Estimated by a model fitted to DFT

Q: What does estimated r2SCAN+rVV10 give for R-3m B6O(01-12) on P4/nmm BiOF(001)?
A: The separation work is 1.8 J/m^2.

Task: estimate the estimated r2SCAN+rVV10 result for Au(111) on AlN(10−10) (wurtzite structure) (remark: this method failed its lab check).
Answer: ideal work of separation (W_sep) 1.9 J/m^2

Task: estimate the estimated r2SCAN+rVV10 result for the hexagonal C (0001)/Ta₂B (001) interface.
Answer: separation work 1.1 J/m^2

Q: What does estimated r2SCAN+rVV10 give for the c-BN (100)/AlNbO₄ (20-1) interface?
A: The separation work is 1.8 J/m^2.

Task: estimate the estimated r2SCAN+rVV10 result for the Al (111)/MoSi₂ (001) interface.
Answer: separation work 2.2 J/m^2

Task: estimate the estimated r2SCAN+rVV10 result for Im-3m W(110) on P6/mmm YGa2(11-20).
Answer: separation work 3.6 J/m^2

Q: What does estimated r2SCAN+rVV10 give for the anti-anatase-structured Mo₂N (100)/Ta (110) interface (remark: this method has passed no lab check, and failed one on pairs that react)?
A: The ideal work of separation (W_sep) is 4.4 J/m^2.

Q: What does estimated r2SCAN+rVV10 give for the HfSi₂ (021)/LaZn (110) interface?
A: The separation work is 2.6 J/m^2.

Task: estimate the estimated r2SCAN+rVV10 result for the TlF (001)/NaRhO₂ (0001) interface.
Answer: separation work 0.8 J/m^2

Q: What does estimated r2SCAN+rVV10 give for Cmme Pb2OClF(010) on Pm-3m ScF3(100)?
A: The separation work is 1 J/m^2.

Task: estimate the estimated r2SCAN+rVV10 result for the V (110)/hexagonal Co (0001) interface.
Answer: separation work 5.3 J/m^2

Q: What does estimated r2SCAN+rVV10 give for the TiRu (111)/HfMo₂ (110) interface?
A: The separation work is 5.3 J/m^2.

Task: estimate the estimated r2SCAN+rVV10 result for P-3m1 HfTe2(0001) on Pmn21 Ag3PSe4(010) (remark: this method failed a lab check: work of separation).
Answer: separation work 0.3 J/m^2

Q: What does estimated r2SCAN+rVV10 give for the V₂MoO₈ (010)/ZnSe (110) interface?
A: The separation work is 0.7 J/m^2.

Q: What does estimated r2SCAN+rVV10 give for the TiSi₂ (001) [Cmcm]/RbHoO₂ (10-11) interface (remark: this method failed a lab check: work of separation)?
A: The separation work is 0.7 J/m^2.

Q: What does estimated r2SCAN+rVV10 give for the SrMg (110)/CoAl (110) interface?
A: The separation work is 2.1 J/m^2.